Properties predicted by machine learning for real and hypothetical materials

ML-r2SCAN+rVV10 and r2SCAN run on Tl₃NbS₄ [#217] finished: effective mass of the hole polaron = 1.76 m_0
ML-r2SCAN+rVV10 and r2SCAN run on CuInTeS [#9] finished: effective mass of the hole polaron = 0.368 m_0
ML-r²SCAN run on Y3Al5O12 [Ia-3d] finished: effective mass of the hole polaron = 8.4 m_0
ML-r2SCAN+rVV10 and r2SCAN run on BaCa₅Se₆ [#12] finished: effective mass of the hole polaron = 0.94 m_0
ML-r²SCAN run on Ca₃Y₂ErAg₃Te₃Se₆ [#2] finished: effective mass of the hole polaron = 0.55 m_0
ML-r2SCAN+rVV10 and r2SCAN run on Ba₂MgSnAs [#146] finished: effective mass of the hole polaron = 1.28 m_0
ML-r²SCAN run on Au₃TaSe₂S₂ [#148] finished: effective mass of the hole polaron = 0.64 m_0
ML-r2SCAN+rVV10 and r2SCAN run on Tl₃NbSe₄ [#217] finished: effective mass of the hole polaron = 1.29 m_0
ML-r2SCAN+rVV10 and r2SCAN run on Bi₄SnTe₇ [#164] finished: effective mass of the hole polaron = 0.195 m_0
ML-r²SCAN run on Sr₃B₂N₄ [#221] finished: effective mass of the hole polaron = 2.10 m_0
ML-r2SCAN+rVV10 and r2SCAN run on KNaLiAs [#164] finished: effective mass of the hole polaron = 2.75 m_0
ML-r²SCAN run on InGaCu₄Hg₂S₈ [#4] finished: effective mass of the hole polaron = 1.06 m_0